Estimates for ideal, clean interfaces

estimated r2SCAN+rVV10 predicts that cubic aluminum arsenide (100)/tetragonal zinc indium telluride (100) has an interface separation energy of 1.85 J/m2. estimated r2SCAN+rVV10 gives tetragonal indium bismuthide (001)/cubic silver(110) an interface separation energy of 1.07 J/m2.